Approximate values: calculated results with some random noise added.

Question: For the Al_{Si}–P_{Si} pair in 4H-SiC (P6_3mc), what is the binding energy (positive if they attract) (Fermi level at the conduction band's bottom) in approximate HSE06? Answer: 0.4 eV.
Method: approximate HSE06; property: metastable transition level below conduction band (-1/-2); structure: the Si_{Al}–Zn_{Al} pair in corundum (Al2O3); value: about 1.1 eV.
Property: conduction offset (film less substrate); system: P-4m2 AlInAs2(100) [zincblende (110)] on P42/mnm TiO2(110); approximate r2SCAN+rVV10 with HSE06 band edges value: 0.4 eV.
Method: approximate r2SCAN; property: partition energy (inside Si0.75Ge0.25 less inside Si); structure: Si0.75Ge0.25 on (001) Si with Sn substitution for either Ge or Si at the interface (impurity sheet density 1.69×10¹⁴ cm⁻²) (remark: the alloy is an ordered stand-in); value: about -0.07 eV.
If approximate r2SCAN+rVV10 with HSE06 band edges is used for the tetragonal MgAs4 (100)/monoclinic Ba2TiO4 (10-1) heterointerface, the resulting valence offset (film less substrate) is 2.4 eV.
The predicted binding energy (positive if they attract) (Ta_Zr(+1) + H_i(-1) → Ta_Zr–H_i(0)) for the Ta_{Zr}–H_{i} pair in monoclinic ZrO2, using approximate r2SCAN, is 0.28 eV.
For the segregation energy from the bulk for Al_Si at the a-Ti0.50Si0.50/Si contact (plane 5, site 3, 4 Si neighbours, wide sample 3), the approximate HSE06 + SOC value is about -0.85 eV.
The value we adopt for the approximate HSE06 metastable transition level below conduction band (0/-1) of the Ga_{Sn}–Na_{Sn} pair in α-SnO (P4/nmm) is -0.16 eV.
The table lists the approximate r2SCAN segregation energy per defect for a Σ3 (111) twin boundary in iridium with silicon replacing the host atom at the crowded site as -0.58 eV.
The approximate HSE06 result for the migration barrier (in all three dimensions) of N diffusing interstitially in rutile GeO2 (P4_2/mnm, q = +1) is 0.7 eV.
Approximate HSE06 predicts the metastable transition level below conduction band (-3/-4) for the Sr_{La}–V_{Al} pair in rhombohedral perovskite LaAlO3 to be 4.6 eV.
Property: electron barrier; system: a film of trigonal Ta2C (01-11) on cubic La2O3 (110) (remark: this method failed a lab check: a barrier's change between two metals on one substrate); approximate r2SCAN+rVV10 with HSE06 band edges value: about 1.14 eV.
For the Ru Σ7(0001) twist grain boundary with O at interstitial site 1 and S substituted at the loose site, the segregation energy per defect at the approximate r2SCAN (VASP, on a learned potential's structure, coarse mesh) level of theory is -1.7 eV.
Result for Tl in place of Ge or Si at the interface of Si0.5Ge0.5 on Si(111) (1.95×10¹⁴ per cm²) (remark: the alloy is an ordered stand-in), approximate HSE06 level, segregation energy (from the interior of Si): about -0.23 eV.
At the approximate r2SCAN level, the metastable transition level above valence band (0/-1) for Sn on Ga's site next to a vacancy of In in InGaZnO4 (P2/m, an ordered alloy) (remark: Sn_Ga–v_In(0) can rearrange into a lower defect; Sn_Ga–v_In(-1) can rearrange into a lower defect; Sn_Ga–v_In can rearrange into a lower defect) is 0.20 eV.
Turning to F on O's site next to a vacancy of O in α-Al2O3 (R-3c) (remark: F_O–v_O(-2) has rearranged away from the named sites), the approximate r2SCAN transition level above valence band (-1/-2) amounts to about 7.0 eV.
Estimated electron barrier from the lower sheet into the upper for Mo0.5W0.5Te2 on MoTeS (approximate r2SCAN+rVV10 with HSE06 band edges): about 1.0 eV.
